# Learned estimates of DFT results for materials that may not exist (not first-principles results)

tetragonal Ca2RhIn8 in P4/mmm, no. 123 | ML-r²SCAN | bare plasma frequency ω_pl 4.85 eV